# Predictions of a model fitted to DFT for materials that may not exist (not calculations)

When 2L-OsCdTeO6 is calculated with ML-r2SCAN+rVV10 (remark: this method failed a lab check), the work of separation is 0.502 J/m2.